Machine-learning estimates for known or invented materials (not first-principles results)

With ML-DFT-r2SCAN, we obtain for the (0001) surface of Sr8LaHf3As6O27 in P-31m a surface energy of 0.6 J/m².
Calculations on the gallium vanadium germanide GaVGe2 in Pnma with ML-r2SCAN+rVV10 yield an estimated band gap of 0.0 eV.
Calculations on a Bi0.5La0.5LuO3/Ca0.5Ba0.5SnO3 heterostructure, strained to SrTiO3 (001) with an ML model of a dielectric-dependent hybrid+SOC (remark: this method failed a lab check) yield a hole barrier from the first layer into the second of 2.1 eV.
With ML-DFT-r2SCAN, we obtain for Sr8ScGeMoN in I4/mmm an energy of formation of -0.2 eV per atom.
With ML-DFT-r2SCAN, we obtain for Pt2Ir4Ga3V6Ca2 in P-1 an energy of formation of -0.6 eV per atom.
With ML-DFT-r2SCAN, we obtain for intermetallic CaSc2MgRh4 in R-3m a bulk modulus of 121 GPa.
With ML-DFT-r2SCAN, we obtain for melt-quenched amorphous Y2O3–In2O3–Ga2O3 (51 mol% Y2O3, 30 mol% In2O3, 19 mol% Ga2O3) (remark: a learned potential made the glass) a static dielectric constant of 17.
Calculations on SrMoO4(001) on a Bi2Te2Se(0001) substrate with ML-r2SCAN+rVV10 (remark: this method failed a lab check) yield a work of separation of 0.3 J/m².
With ML-r2SCAN+rVV10, we obtain for the strontium hafnium titanium oxide Sr2Hf6Ti3O20 in P21/c an energy of formation of -3.7 eV per atom.
Calculations on N on O's site in MgGeO3 in Cmcm (in the growth that favours it most) with ML-r2SCAN with HSE06 band edges (remark: further charges may be stable) yield a formation energy with Fermi level in mid gap of 2.7 eV.
Calculations on R-3m B6O(01-12) on Immm CsS(101) with ML-r2SCAN+rVV10 with HSE06 band edges yield a valence offset (film less substrate) of 0.0 eV.
With an ML model of a dielectric-dependent hybrid+SOC, we obtain for a BaTiO3/Ag0.5K0.5TaO3 heterostructure, strained to SrTiO3 (001) (remark: this method failed a lab check) an electron barrier from the first layer into the second of 0.2 eV.
With ML-DFT-r2SCAN, we obtain for cubic V2ZrO7 in Pa-3 a mean electron mass of 1.0 electron masses.
With ML-r2SCAN+rVV10, we obtain for Ba3TeSeS in P6222 a hole mass of 1.0 m_e.
With ML-DFT-r2SCAN, we obtain for KBS2 in P21 an electronic permittivity of 3.4.
Calculations on the indium titanium oxide In4Ti3O12 in P-1 with an ML model of a calculation of effective masses (r2SCAN on HSE06's structure, without spin-orbit coupling) yield a mean hole mass of 6 mₑ.
Calculations on In4TlTaY4O14 in Amm2 with ML-DFT-r2SCAN yield an electronic permittivity of 4.8.
Calculations on intermetallic Cu3NiPd3Pt in P-3m1 with ML-DFT-r2SCAN yield an estimated band gap of 0.0 eV.
Calculations on CaLa2SiAg2Pt in P213 with ML-DFT-r2SCAN yield a bulk modulus of 65 GPa.
With ML-DFT-r2SCAN, we obtain for a (211)-oriented surface of tantalum zinc nitride Ta3Zn2N in P4132 a surface energy of 2.6 J/m².
With ML-DFT-r2SCAN, we obtain for intermetallic Ca3Ag8Sn in R3m a bulk modulus of 68 GPa.
With ML-r2SCANh, we obtain for NiTiZr3Ca3O12 in Pmm2 (remark: without LO-TO splitting) a top optical phonon of 778 cm⁻¹.
With ML-DFT-r2SCAN, we obtain for a (110)-oriented surface of magnesium chromium niobium oxide MgCrNbO4 in Imma a surface energy of 1.3 J/m².
Calculations on P-6m2 MoP(10-10) on Fm-3m MgAs(100) with ML-r2SCAN+rVV10 (remark: this method failed a lab check) yield a work of separation of 1.4 J/m².
With ML-DFT-r2SCAN, we obtain for the Ba–La antisite pair in barium lanthanum zinc telluride BaLa2ZnTe5 in I4/mcm (charge: 0) an energy to exchange two nearby atoms of 0.9 eV.
Calculations on melt-quenched amorphous (In2O3)0.367(Al2O3)0.195(ZnO)0.25(SnO2)0.188 with ML-r2SCAN+rVV10 (remark: a learned potential made the glass) yield a Young's modulus of 115 GPa.
Calculations on a Co(0001) contact to monolayer WSi2N4 with ML-r2SCAN+rVV10 yield a unrelaxed work of separation of 0.5 J/m².
Calculations on MgBe2N2(0001) deposited on RbDyO2(10-14) with ML-r2SCAN+rVV10 with HSE06 band edges (remark: 4f levels left out) yield a valence offset (film less substrate) of 1.7 eV.
Calculations on an AlP0.0625As0.9375/AlAs heterostructure, strained to InP (001) with ML-HSE06+SOC (remark: this method failed a lab check) yield an electron barrier from the first layer into the second of 0.0 eV.
With ML-HSE06+SOC, we obtain for a Ga0.375In0.625As/AlSb heterostructure, strained to InAs0.6875P0.3125 (001) (remark: this method failed a lab check) a hole barrier from the first layer into the second of -0.2 eV.
Calculations on an Os(0001) contact to monolayer ZrSe2 with ML-r2SCAN+rVV10 with HSE06 band edges (remark: this method failed a lab check) yield an electron barrier of 0.4 eV.
Calculations on a neutral Al vacancy defect in orthorhombic AlYO3 (Al-rich) with ML-DFT-r2SCAN yield a defect formation energy of 13.3 eV.